Calculated results with some random noise added

## HfO2 in Pca21, La_Hf-N_O complex
approximate HSE06 results
+1/0 thermodynamic level (from VBM): 1.98 eV

## Si-I, Sn on Si's site next to interstitial C
approximate HSE06 results
+1/0 thermodynamic level (from VBM): 0.42 eV